# Learned estimates of DFT results for possibly hypothetical materials

crystal; method; remark; WF_eff [eV]
amorphous Al2O3 with a crystalline W3Al metal gate, with 4.5 O/nm² at the interface; ML-r2SCAN; "a learned potential made the glass; this method failed a lab check"; 4.42